Estimates, from a fitted model

Each compound, then its ML-estimated bandgap [electron volts]
Cs1.96Rb0.04NaVCl6 is 2.63
Bi2I10NaTb is 1.82
SO2Cl2 is 5.37
ClK3O4W is 5.14
CuC0.952S0.82N0.952Br0.18 is 3.79
K2NiSe2 is 1.37
Li3NdSb1.42As0.58 is 0.60
AsO3Tb is 3.76
BaPrCuO0.02S2.98 is 2.19
La2NaNbO6 is 3.98
TlAg3S1.7O0.3 (C2/m) is 1.26
CdGeP1.84La0.16 is 1.48
Al0.45Hg0.55Sb0.6Te0.4 is 0.85
K2Eu6SnP3Br9 is 1.57
CaO6Rb2Se2 (No. 166) is 5.25
HfSe4Si is 1.71
Fe3Ge5N9O (Pbcm) is 1.97
Tl2Sr(SF4)2 is 4.80
Rb2SnBr4.55I1.45 is 2.10
AgTaAs1.92P0.08O8 is 3.26
Sr0.09Pb0.91Se is 0.39
Ge0.94Sn0.06P is 0.98
AuLiSe2 is 0.89
BaO9SiW2 is 3.74